Predictions of a model fitted to DFT for real and hypothetical materials (not simulated directly).

Crystal & Symmetry & Method & Localized surface plasmon resonance quality factor −ε_1/ε_2 at 633 nm \\
\hline
Sr2Ag3In4Ga & P-4m2 & ML-DFT (r2SCAN) & 0.82 \\
Nb12IrSn3 & #160 & ML-DFT (r2SCAN) & 0.11 \\
Ba3Pd2Ga2 & #71 & ML-DFT (r2SCAN) & 0.31 \\
Pd2Au3In4 & #35 & ML-DFT (r2SCAN) & 0.79 \\